Learned estimates of DFT results.

compound & symmetry & functional & result \\
\hline
Sn$_2$Sc$_6$ON & Fm$\bar{3}$m & ML-r2SCAN & ΔH$_f$ -1.48 eV per atom \\
Ni$_2$Pb$_2$P$_2$N & C2/m & ML-r2SCAN & ω$_p$ 3.72 eV \\